# Surrogate-model predictions for materials that may not exist

## Ti4NS3 in Cmmm
ML-r2SCAN meta-GGA results
resistivity times mean free path along worst axis: 25.0 ×10⁻¹⁶ Ω m²

## La4MnZn3Bi8O24 in P1
ML-r2SCAN+U results
log moment slope with log volume: 0.22

## calcium cerium tin nitride (Ca2CeSnN4) in P2/m, (101) facet, from the bulk band edges
ML-r2SCAN meta-GGA results
electron affinity: 2.01 eV

## thallium lead thorium sulfide (Tl2PbThS4) in P2/m
ML-r2SCAN+rVV10 results
hole density of states mass: 0.40 m_e

## yttrium lutetium indium oxide (YLuIn2O6) in R3
ML-HSE06 hybrid DFT results
birefringence: 0.037

## amorphous Ge0.33Al0.29B0.2Zr0.18O1.755
ML-r2SCAN with HSE06's shift results
remark: a learned potential made the glass; this method failed a lab check
refractive index at 633 nm: 1.753

## MoNiP2 in P63/mmc
ML-r2SCAN meta-GGA results
interband ε2 (0.75 eV): 24.5

## Ge10H15N5O4 in P2_1
ML-r2SCAN+rVV10 results
cohesive energy: 3.74 eV/atom

## Ti4Ir3Cu in P2
ML-r2SCAN meta-GGA results
volume: 14.9 Å³/atom

## Zr6CoRh2 intermetallic in Amm2
ML-r2SCAN meta-GGA results
transverse sound speed: 2.07 km/s

## Mn2Pt5Fe2 in P-6m2
ML-r2SCAN meta-GGA results
resistivity times mean free path along worst axis: 24.4 ×10⁻¹⁶ Ω m²

## Ti8WC6Sb2 in Cm
ML-DFT (PBEsol) results
net moment: 0.000 μB/atom